According to ML-r2SCAN+rVV10, monolayer Sb2Te3 on Ag(100) has a unrelaxed work of separation of 0.85 J/m².

At the ML-r2SCAN+rVV10 level, the (111̄) surface of SbH₄PO₄F₆ (C2/c) shows a surface energy of 0.22 J/m2.